Surrogate-model predictions

According to ML-DFT-HSE06, a pair made of I on the C site and Cl on the C site (I_{C}–Cl_{C}) in 3C-silicon carbide (No. 216) (remark: shallow levels aren't counted) has a transition level above valence band (+1/0) of 2.21 eV.